About these data: all values are estimated by a machine-learned model of the named method and are neither calculated nor measured. Some random noise has been added.

Applied to one Sr atom in place of a host W atom directly beside an empty S lattice site in WS2 (P63/mmc) (remark: all defects neutral), estimated HSE06 gives the pair binding energy as 1.95 eV.
Note that the estimated HSE06 pair binding energy (energy of the isolated neutral defects minus that of the neutral pair) for the Ru_i defect immediately neighbouring one Ni atom in place of a host Si atom in SiC (F-43m) is about 3.5 eV.
Estimated HSE06 | one Pd atom in an interstitial position immediately neighbouring substitutional Cu on the W site in bulk 2H-WSe2 | binding energy (energy released when two neutral defects form a neutral pair) | 1.7 eV
At the estimated HSE06 level, the pair dissociation energy (energy needed to split the neutral pair into isolated neutral defects) for a complex of Cu on the Be sublattice and the Si_O substitutional defect at nearest-neighbour separation in BeO is about 3.3 eV.
Property: defect-pair binding energy; system: one Co atom adsorbed on the sheet captured by a single Te vacancy in monolayer MoTe2 (remark: all defects neutral); estimated HSE06 value: 1.24 eV.
The estimated HSE06 value of the pair binding energy (energy of the isolated neutral defects minus that of the neutral pair) for a complex of an extra B atom between lattice sites and an interstitial Mn atom at nearest-neighbour separation in orthorhombic Si2N2O is 4.50 eV.
Here the pair binding strength (energy by which the neutral pair lies below its separate neutral constituents) for an empty Ga lattice site next to the Bi_Sb substitutional defect in GaSb (F-43m) is given by estimated HSE06 as 0.51 eV.
Question: For H at an interstitial site and the Li interstitial on neighbouring sites in anatase TiO2, what is the pair stabilization energy (energy saved by combining two neutral defects into a neutral complex) in estimated HSE06? Answer: 0.5 eV.
Using estimated HSE06, we find that the neutral-pair binding energy for the 1NN complex of the Cl_O substitutional defect with the P-on-O substitution in rutile TiO2 is about 1.27 eV.
The estimated HSE06 data give the binding energy (energy released when two neutral defects form a neutral pair) for F at a site normally held by C directly beside an interstitial Mn atom in 3C-SiC as 3.2 eV.
For the nearest-neighbour configuration of Si occupying one B site and Bi on the As sublattice in zinc-blende BAs, we find the estimated HSE06 neutral-state binding energy to be -0.24 eV.
For reference, the estimated HSE06 pair binding energy (energy of the isolated neutral defects minus that of the neutral pair) for InP containing the Ti_i defect and the In vacancy as nearest neighbours is 4.51 eV.
Our estimated HSE06 estimate of the binding energy (cost of moving the two defects far apart, all species neutral) for the 1NN complex of S substituting for O with the O vacancy in cuprite Cu2O is 0.3 eV.
Here the pair stabilization energy (energy saved by combining two neutral defects into a neutral complex) for one Fe atom in place of a host Si atom directly beside a single Cu interstitial in orthorhombic Si2N2O is given by estimated HSE06 as 5.1 eV.
Estimated HSE06 defect-pair binding energy for a pair of adjacent defects in Sc2O3 (Ia-3) comprising the Br_O substitutional defect and the P-on-Sc substitution (remark: all defects neutral): -0.08 eV.
The predicted binding energy (cost of moving the two defects far apart, all species neutral) for the 1NN complex of substitutional H on the O site with one In atom in place of a host Ce atom in CeO2, using estimated HSE06, is about 0.9 eV.
Within the estimated HSE06 approximation, the neutral binding energy (referenced to the two isolated neutral defects, positive if pairing is favoured) for the nearest-neighbour configuration of the P_O substitutional defect and a single Sb atom replacing O in HfSiO4 takes the value about 1.2 eV.
